Calculated results with some random noise added

Compound; Space group; Case; Method; Remark; Result
ZrSiO4; I41/amd; C migration by the interstitial mechanism, zircon-type, charge +4; approximate HSE06; -; energy barrier for diffusion (excluding formation) (along [0 0 1]) 2.24 eV
wurtzite ZnO; -; Ga occupying one Zn site and one N atom in place of a host O atom side by side; approximate HSE06; the host may rearrange around N_O(+3); binding energy for E_F pinned at the valence band's top -1.36 eV
Hf0.5Zr0.5O2 in hafnia's polar orthorhombic form, with Hf and Zr in alternate (001) planes; -; C on O's site next to Y on Hf's site; approximate HSE06; "the host may rearrange around C_O–Y_Hf(+5); C_O–Y_Hf(+5) may not be converged; the host may rearrange around C_O–Y_Hf(+3)"; +5/+3 charge-state transition energy above the VBM 2.68 eV
zinc-blende InP; F-43m; single In vacancy adjacent to the N-on-P substitution; approximate HSE06; "N_P–v_In(+1) can rearrange into a lower defect; the host may rearrange around N_P–v_In(+1); N_P–v_In can rearrange into a lower defect"; +1/-2 level relative to the VBM 1.01 eV
bulk hexagonal BN; -; Cr_int in the 0 charge state; approximate r2SCAN; "At the highest saddle the closed shell isn't the lowest electronic state; If the spin changes on the way, to 4 unpaired electrons, the barrier in r2SCAN could be as low as 0.35 eV; If the spin changes on the way, to 4 unpaired electrons, the barrier in HSE06 could be as low as 0.19 eV; If the spin changes on the way, to 2 unpaired electrons, the barrier in r2SCAN in the smaller cell could be as low as 1.31 eV"; migration energy (within the (0 0 1) plane) 2.75 eV
zinc-blende GaSb; -; vacant Ga site beside a Be atom occupying a Ga site; approximate HSE06; -; ε(-2/-3) − E_V 0.7 eV
α-Al2O3; R-3c; substitutional La on the Al site and the Zr-on-Al substitution side by side; approximate HSE06; -; fixed-charge binding energy for La_Al(0) + Zr_Al(+1) → La_Al–Zr_Al(+1) 0.06 eV
rock-salt MgO; -; interstitially diffusing Ga in the +1 charge state; approximate HSE06; -; rate-limiting migration barrier (in all three dimensions) 1.74 eV
4H-SiC; -; substitutional B on the C site next to the H_i defect; approximate HSE06; -; binding energy, neutral complex from neutral partners 3.3 eV
zinc-blende ZnSe; -; Zn monovacancy and Li on the Zn sublattice on neighbouring sites; approximate HSE06; Li_Zn–v_Zn can rearrange into a lower defect; energy of the -2/-3 transition above the valence band top 1.01 eV
Ta; -; B_i, bcc; approximate r2SCAN; -; migration barrier (in all three dimensions) 0.73 eV
monoclinic HfO2; -; W-on-Hf substitution adjacent to the C-on-O substitution; approximate HSE06; C_O–W_Hf can rearrange into a lower defect; binding energy (positive if they attract) (C_O(-2) + W_Hf(+1) → C_O–W_Hf(-1)) 2.6 eV
beta-Ga2O3; C2/m; Be substituting for Ga next to Hf at a site normally held by Ga; approximate HSE06; -; binding energy at E_F = the conduction band's bottom 0.39 eV
InGaZnO4; P2/m; Cr migration by the interstitial mechanism, ordered crystalline, charge +3, unpaired electrons: 3; approximate HSE06; r2SCAN's barrier changed by +0.41 eV from the smaller supercell to the larger, so it may not be converged in the cell's size; activation energy for migration (along [0 1 0]) 1.33 eV
alpha-quartz SiO2; P3221; complex of an Al_Si substitution and gallium replacing a silicon atom; approximate HSE06; -; transition level for 0/-1 relative to the VBM 0.53 eV
A-type La2O3; -; Al on La's site next to Si on La's site; approximate HSE06; -; fixed-charge binding energy for Al_La(0) + Si_La(-1) → Al_La–Si_La(-1) 0.35 eV
Si3N4; -; S(N) diffusing via V(N), q = +2, β-phase; approximate r2SCAN; -; diffusion barrier (in all three dimensions) 4.94 eV
wurtzite AlN; -; complex of S replacing a N atom and Zn in place of one Al atom; approximate HSE06; at or just beyond a band edge in HSE06; transition level for 0/-1 relative to the VBM 5.52 eV
zinc-blende ZnTe; -; V_Zn defect and the V_Zn defect on neighbouring sites; approximate HSE06; v_Zn–v_Zn can rearrange into a lower defect; transition level for -3/-4 relative to the VBM 1.57 eV
YOF; -; Ca_int(+2), rhombohedral; approximate r2SCAN; In r2SCAN the search met a form with two or more host atoms on other elements' sites, 2.2 eV under the path's top; migration barrier (in all three dimensions) 3.53 eV
GaN; P63mc; H in interstitial configuration in the +1 charge state, wurtzite; approximate r2SCAN; -; activation energy for migration (within the (0 0 1) plane) 1.31 eV
monoclinic ZrO2; -; substitutional Sr on the Zr sublattice next to a H interstitial; approximate HSE06; -; association energy for Sr_Zr(-2) + H_i(+1) → Sr_Zr–H_i(-1) 0.53 eV
hafnon, HfSiO4; -; Ge interstitial with charge +4; approximate r2SCAN; r2SCAN's barrier changed by +0.46 eV from the smaller supercell to the larger, so it may not be converged in the cell's size; migration energy (along [0 0 1]) 1.56 eV
TiO2; P42/mnm; +6 state of the W interstitial, rutile; approximate r2SCAN; -; migration enthalpy (within the (0 0 1) plane) 1.15 eV
SnO2; P42/mnm; calcium migration by the interstitial mechanism, rutile, charge +2; approximate r2SCAN; -; activation energy for migration (along [0 0 1]) 0.56 eV
rhombohedral perovskite LaAlO3; -; Ca on La's site next to a vacancy of Al; approximate HSE06; the host may rearrange around Ca_La–v_Al(0); ε(0/-4) − E_V 1.24 eV
c-In2O3; -; single Ti atom replacing In next to a vacancy on the O sublattice; approximate HSE06; -; binding energy (positive if they attract) (Ti_In(+1) + v_O(+2) → Ti_In–v_O(+3)) -0.56 eV
CuAu-I ordered InGaAs2; -; S on As's site next to a vacancy of In, an ordered alloy; approximate HSE06; v_In can rearrange into a lower defect; pair binding energy (S_As(+1) + v_In(-2) + e⁻ → S_As–v_In(-2)) 1.2 eV
tetragonal GeO2; -; Al on Ge's site next to As on Ge's site; approximate HSE06; -; binding energy (positive if they attract) (between neutral defects) 4 eV
2H-WS2; -; complex of Mo substituting for W and C at a site normally held by S at nearest-neighbour separation; approximate HSE06; -; transition level above valence band (-1/-2) 1.52 eV
GaAs; -; Ti(Ga) diffusing via V(Ga) in the -2 charge state, zinc-blende; approximate r2SCAN; -; migration barrier (in all three dimensions) 2.01 eV
CoSi2; -; C atom at an interstitial site, fluorite-type; approximate r2SCAN; "The final single points moved r2SCAN's barrier by -0.31 eV, so it depends on the k-points, or on which electronic state a run finds; In r2SCAN a form with the displaced host atom further from the guest, or the host further rearranged, lies up to 0.5 eV below the lowest compact form"; migration barrier (at least along [0 1 1]) 1.6 eV